Neural-network predictions for known or invented materials (not simulated directly)

According to ML-r2SCAN, a neutral vacant Th site (VTh) in trigonal Th3N2 (P-3m1) (under thorium-rich conditions) has a formation energy E_f of 2.2 eV.
At the ML-HSE06 with spin-orbit coupling where it matters, averaged at 300 K, over all directions level, monoclinic In2CdAl2Se7 (P2) shows an average hole effective mass (HSE06) of 1.1 m_e.